Approximate values from a learned model for known or invented materials (not simulated directly)

Zr$_{5}$O$_{6}$ (space group P$\bar{3}$m1), O vacancy diffusion, path: the easiest / ML-r2SCAN+rVV10 on a learned potential's paths / migration barrier 2.1 eV
Sr2Sn2Bi (space group Cmmm), Sn migration by the vacancy mechanism, charge: 3, path: the easiest / ML-r2SCAN+rVV10 on a learned potential's paths / migration barrier 0.5 eV
HgP$_{2}$ (space group P4$_{3}$2$_{1}$2), Hg vacancy diffusion, ion charge: 2, path: the easiest / ML-HSE06 on a learned potential's paths / migration barrier 0.7 eV
SrMoO$_{4}$ (strontium molybdate) (space group I4$_{1}$/a), diffusion of interstitial Sr, ion charge: 2, path: the easiest / ML-r2SCAN on a learned potential's paths / migration barrier 0.4 eV
ordered Ga$_{0.5}$Al$_{0.5}$N (space group P3m1), N vacancy diffusion, ion charge: -3, path: the easiest / ML-r2SCAN on a learned potential's paths / migration barrier 3.0 eV
InGa3N4 (space group Cm), In migration by the vacancy mechanism, charge: 3, path: the easiest / ML-HSE06 on a learned potential's paths / migration barrier 1.2 eV
Zn$_{3}$Sm (space group Pnma), diffusion of interstitial Sm, path: the easiest / ML-r2SCAN on a learned potential's paths / migration barrier 0.6 eV
ordered Hg$_{0.2}$Zn$_{0.8}$Se (space group R3m), diffusion of interstitial Zn, ion charge: 2, path: the easiest / ML-HSE06 on a learned potential's paths / migration barrier 0.7 eV
Be$_{2}$AgBTe$_{4}$ (space group I$\bar{4}$2m), Te vacancy diffusion, ion charge: -2, path: the easiest / ML-r2SCAN+rVV10 on a learned potential's paths / migration barrier 1.4 eV
Ba2Bi2O5 (space group P21/c), Ba migration by the vacancy mechanism, charge: 2, path: the easiest / ML-HSE06 on a learned potential's paths / migration barrier 1.0 eV
LaSbTe$_{3}$ (space group P2/m), La vacancy diffusion, ion charge: 3, path: the easiest / ML-HSE06 on a learned potential's paths / migration barrier 1.4 eV
Re3Se2S8 (space group P-3m1), Re migration by the vacancy mechanism, charge: 2, path: the easiest / ML-HSE06 on a learned potential's paths / migration barrier 2.4 eV
ZnIn$_{2}$S$_{4}$ (ZIS) (space group I$\bar{4}$), diffusion of interstitial S, path: the easiest / ML-HSE06 on a learned potential's paths / migration barrier 0.8 eV
W$_{2}$Zr$_{5}$O$_{12}$ (space group C2), diffusion of interstitial Zr, ion charge: 3, path: the easiest / ML-r2SCAN+U on a learned potential's paths / migration barrier 2.2 eV
K$_{2}$AsHF$_{6}$ (space group P1), F vacancy diffusion, ion charge: -1, path: the easiest / ML-HSE06 on a learned potential's paths / migration barrier 0.1 eV
Ba3ZnO4 (space group I4/mcm), Ba migration by the vacancy mechanism, charge: 2, path: the easiest / ML-HSE06 on a learned potential's paths / migration barrier 1.2 eV
Ag$_{2}$YSi (space group Pnma), diffusion of interstitial Ag, path: the easiest / ML-r2SCAN on a learned potential's paths / migration barrier 0.1 eV
Zn2CrMo2WO12 (space group Cmcm), Zn migration by the vacancy mechanism, charge: 2, path: the easiest / ML-r2SCAN on a learned potential's paths / migration barrier 1.3 eV
AgIn (space group Cmcm), Ag vacancy diffusion, path: the easiest / ML-r2SCAN on a learned potential's paths / migration barrier 0.4 eV
Nd2S3 (space group Fddd), Nd migration by the vacancy mechanism, charge: 3, path: the easiest / ML-HSE06 on a learned potential's paths / migration barrier 1.3 eV
ordered Mg$_{0.25}$Zn$_{0.75}$WO$_{4}$ (space group P2), W vacancy diffusion, ion charge: 1, path: the easiest / ML-HSE06 on a learned potential's paths / migration barrier 2.5 eV
CaO (space group Fm-3m), Ca migration by the interstitial mechanism, charge: 3, path: the easiest / ML-HSE06 on a learned potential's paths / migration barrier 0.8 eV
TaOBr$_{3}$ (tantalum(V) oxybromide) (space group C2/m), O vacancy diffusion, ion charge: -2, path: the easiest / ML-r2SCAN+U on a learned potential's paths / migration barrier 1.1 eV
Bi$_{5}$Sr$_{7}$ (space group I4/m), Bi vacancy diffusion, path: the easiest / ML-r2SCAN+rVV10 on a learned potential's paths / migration barrier 1.1 eV